Estimates, from a fitted model

Columns: ML-estimated lattice component of the thermal conductivity [W/m·K]; ML-estimated Debye temperature [kelvins]
Nb0.81PdAl0.15Sb0.85: 2.29 219
NiBiTeO: 1.93 178
RbMgP: 3.01 302
Nd2Mg3TiGe4: 4.42 335
HgS0.59O0.41 (space group Fm-3m, cubic): 1.00 127
Ag3SnAs7 (space group P21/m): 0.92 226
V5Si0.6C2.4: 17.5 632
ordered Al0.25Ga0.75: 3.06 295
Fe2.5Ni0.5P (space group I-4, tetragonal): 4.79 410
CaGe2P2: 5.4 377
CdInCuS3: 3.77 241
TmIn2Ni2: 3.58 244
PrCo0.712Ni1.068As2: 3.99 291
Mg2.97Ag0.03Sb2: 0.93 226
Sb2TeO: 0.94 187
Ca5In2Sb5.75Ag0.25: 0.93 224
TaWGa: 10.2 334
ZrAgSn (space group F-43m): 3.52 281
RuGe0.64Sb2Te0.36: 2.00 268
Sr3BAs3: 1.61 227
LiTe2Si: 1.91 183
KCdSb: 1.16 180
ErFeBi2: 2.09 169
AgBiO2: 3.16 192